## 1L-HfSe₂ in contact with AuAl₂(111)
ML-r²SCAN+rVV10 results
unrelaxed interfacial cleavage energy: 0.7 J m⁻²

## LiCaCrH6 (space group F-43m)
ML-r²SCAN results
effective mass of electrons: 0.9 m0